Sb(0001)/1L-phosphorene by ML-r²SCAN+rVV10 → ideal work of separation (unrelaxed) 0.3 J/m²